Machine-learning estimates for materials that may not exist

orthorhombic Zr3InC(130) surface (Cmcm) / ML-r²SCAN / surface formation energy: 1.75 J m⁻²
hexagonal NaSnS2(10-12) surface (P6_3/mmc) / ML-r²SCAN / surface formation energy: 0.27 J m⁻²
trigonal AgScP2Se6(11-22) surface (P-31c) / ML-r2SCAN+rVV10 / surface formation energy: 0.36 J m⁻²
tetragonal Sc2Rh5B3(110) surface (P4/mbm) / ML-r²SCAN / surface formation energy: 2.30 J m⁻²
NiMgZrAl (F-43m), (331) surface / ML-r²SCAN / surface formation energy: 1.45 J m⁻²
tetragonal MgPd2In2(001) surface (P4/nmm) / ML-r2SCAN+rVV10 / surface formation energy: 1.11 J m⁻²
monoclinic CoPt8Cu2(31-2) surface (C2/m) / ML-r²SCAN / surface formation energy: 1.70 J m⁻²
Nb2Zn5Al (P4/mmm), (100) surface / ML-r²SCAN / surface formation energy: 2.00 J m⁻²
monoclinic KGe3CP2(10-1) surface (Pc) / ML-r2SCAN+rVV10 / surface formation energy: 0.64 J m⁻²
orthorhombic FeAg3(100) surface (Pmmn) / ML-r²SCAN / surface formation energy: 1.07 J m⁻²
orthorhombic VFeAs2(010) surface (Pmc2_1) / ML-r²SCAN / surface formation energy: 1.13 J m⁻²
trigonal EuAs2O6(2-1-11) surface (P-31m) / ML-r2SCAN+rVV10 / surface formation energy: 0.81 J m⁻²
Y2Ge4As4S17 (Cmcm), (190) surface / ML-r²SCAN / surface formation energy: 0.26 J m⁻²
tetragonal HfFeGe(001) surface (I4/mmm) / ML-r²SCAN / surface formation energy: 1.79 J m⁻²
monoclinic Pr4N2Se3(010) surface (C2/c) / ML-r²SCAN / surface formation energy: 0.82 J m⁻²
tetragonal Ti3In2(001) surface (I4/mmm) / ML-r²SCAN / surface formation energy: 1.23 J m⁻²
orthorhombic Ba6Tb9Zn3Re2Pt10(100) surface (Ima2) / ML-r²SCAN / surface formation energy: 0.79 J m⁻²
cubic La4Sb3P(310) surface (Pm-3m) / ML-r2SCAN+rVV10 / surface formation energy: 0.87 J m⁻²
orthorhombic Ti2Mo3Al5(111) surface (Cmmm) / ML-r²SCAN / surface formation energy: 2.06 J m⁻²
trigonal Hf11Al7Fe7Si6(0001) surface (P3m1) / ML-r²SCAN / surface formation energy: 2.17 J m⁻²
monoclinic LaTiNb4S7(20-1) surface (C2/c) / ML-r2SCAN+rVV10 / surface formation energy: 1.08 J m⁻²
cubic CaPtIn2(111) surface (Fm-3m) / ML-r2SCAN+rVV10 / surface formation energy: 0.89 J m⁻²
Rb3AgHgSb2 (Pc), (11-3) surface / ML-r²SCAN / surface formation energy: 0.23 J m⁻²
rhombohedral Sr4CeIr2O12(0001) surface (R-3m) / ML-r²SCAN / surface formation energy: 0.70 J m⁻²